# A fitted model's guesses for real and hypothetical materials (not calculations)

1. B-ended Ta₂B (001) covered by Co (0001): ML-r2SCAN+rVV10 (remark: this method failed a lab check) reversible work per unit area to separate the interface into two free surfaces 4.7 J/m2
2. Pb(111) on ReO3(110) (rhenium trioxide structure): ML-r2SCAN+rVV10 (remark: this method failed a lab check) reversible work per unit area to separate the interface into two free surfaces 0.6 J/m2
3. TiAl-ended Ti₃AlC (001) covered by TiAl (101): ML-r2SCAN+rVV10 (remark: this method failed a lab check) reversible work per unit area to separate the interface into two free surfaces 3.0 J/m2
4. CuPd(110) on MoSi2(001) (molybdenum disilicide structure): ML-r2SCAN+rVV10 (remark: this method failed a lab check) reversible work per unit area to separate the interface into two free surfaces 3.9 J/m2
5. CoSi₂ (110) covered by Be (0001): ML-r2SCAN+rVV10 (remark: this method failed a lab check) reversible work per unit area to separate the interface into two free surfaces 3.2 J/m2
6. BiOCl (001) covered by Mg (0001): ML-r2SCAN+rVV10 (remark: this method failed a lab check) reversible work per unit area to separate the interface into two free surfaces 0.3 J/m2
7. KCl (110) covered by Ti (0001): ML-r2SCAN+rVV10 (remark: this method failed a lab check) reversible work per unit area to separate the interface into two free surfaces 0.8 J/m2
8. Hf(0001) on Al-ended Ta2AlC(0001) (211 MAX structure): ML-r2SCAN+rVV10 (remark: this method failed a lab check) reversible work per unit area to separate the interface into two free surfaces 3.9 J/m2
9. Au(001) on La2O3(0001) (A-type sesquioxide structure): ML-r2SCAN+rVV10 (remark: this method failed a lab check) reversible work per unit area to separate the interface into two free surfaces 0.8 J/m2
10. LaGaO₃ (100) covered by Rh (001): ML-r2SCAN+rVV10 (remark: this method failed a lab check) reversible work per unit area to separate the interface into two free surfaces 1.9 J/m2
11. MgF₂ (101) covered by Ta (110): ML-r2SCAN+rVV10 (remark: this method failed a lab check) reversible work per unit area to separate the interface into two free surfaces 0.8 J/m2
12. Si-ended Mo₅Si₃ (110) covered by Cd (0001): ML-r2SCAN+rVV10 (remark: this method failed a lab check) reversible work per unit area to separate the interface into two free surfaces 1.4 J/m2
13. Au(111) on KBr(110) (rock salt structure): ML-r2SCAN+rVV10 (remark: this method failed a lab check) reversible work per unit area to separate the interface into two free surfaces 0.4 J/m2
14. KTaO₃ (110) covered by AgMg (110): ML-r2SCAN+rVV10 (remark: this method failed a lab check) reversible work per unit area to separate the interface into two free surfaces 1.0 J/m2
15. Ce(111) on SiC(110) (zinc blende structure): ML-r2SCAN+rVV10 (remark: this method failed a lab check) reversible work per unit area to separate the interface into two free surfaces 3.4 J/m2
16. Au(111) on B-ended VB2(0001) (aluminium diboride structure): ML-r2SCAN+rVV10 (remark: this method failed a lab check) reversible work per unit area to separate the interface into two free surfaces 2.3 J/m2
17. VN (001) covered by CuAu (101): ML-r2SCAN+rVV10 (remark: this method failed a lab check) reversible work per unit area to separate the interface into two free surfaces 1.6 J/m2
18. Mo(110) on SiC(10−10) (4H structure): ML-r2SCAN+rVV10 (remark: this method failed a lab check) reversible work per unit area to separate the interface into two free surfaces 4.1 J/m2
19. BaWO₄ (101) covered by TiAl (101): ML-r2SCAN+rVV10 (remark: this method failed a lab check) reversible work per unit area to separate the interface into two free surfaces 0.7 J/m2
20. Pt-ended PtCoO₂ (0001) covered by AgMg (110): ML-r2SCAN+rVV10 (remark: this method failed a lab check) reversible work per unit area to separate the interface into two free surfaces 4.5 J/m2
21. Ni₂Si (210) covered by CuZn (110): ML-r2SCAN+rVV10 (remark: this method failed a lab check) reversible work per unit area to separate the interface into two free surfaces 3.2 J/m2
22. NbN (001) covered by Rh (001): ML-r2SCAN+rVV10 (remark: this method failed a lab check) reversible work per unit area to separate the interface into two free surfaces 3.7 J/m2
23. La₂O₃ (0001) covered by Pb (001): ML-r2SCAN+rVV10 (remark: this method failed a lab check) reversible work per unit area to separate the interface into two free surfaces 0.4 J/m2
24. Y₂O₃ (110) covered by Au (111): ML-r2SCAN+rVV10 (remark: this method failed a lab check) reversible work per unit area to separate the interface into two free surfaces 1.0 J/m2
25. Re-ended ReB₂ (0001) covered by Rh (001): ML-r2SCAN+rVV10 (remark: this method failed a lab check) reversible work per unit area to separate the interface into two free surfaces 5.9 J/m2
26. Zr-ended Zr₂SnC (0001) covered by In (101): ML-r2SCAN+rVV10 (remark: this method failed a lab check) reversible work per unit area to separate the interface into two free surfaces 3.0 J/m2
27. LiTaO₃ (101̄0) covered by Bi (0001): ML-r2SCAN+rVV10 (remark: this method failed a lab check) reversible work per unit area to separate the interface into two free surfaces 0.3 J/m2
28. Ag(001) on SrSnO3(001) (orthorhombic perovskite structure): ML-r2SCAN+rVV10 (remark: this method failed a lab check) reversible work per unit area to separate the interface into two free surfaces 1.1 J/m2
29. Y(0001) on B-ended TaB2(0001) (aluminium diboride structure): ML-r2SCAN+rVV10 (remark: this method failed a lab check) reversible work per unit area to separate the interface into two free surfaces 4.6 J/m2
30. Li₂SiO₃ (100) covered by Pd (001): ML-r2SCAN+rVV10 (remark: this method failed a lab check) reversible work per unit area to separate the interface into two free surfaces 0.7 J/m2
31. zinc blende-type BN (110) covered by Mo (110): ML-r2SCAN+rVV10 (remark: this method failed a lab check) reversible work per unit area to separate the interface into two free surfaces 2.8 J/m2
32. Bi(0001) on PtSi(011) (MnP structure): ML-r2SCAN+rVV10 (remark: this method failed a lab check) reversible work per unit area to separate the interface into two free surfaces 0.9 J/m2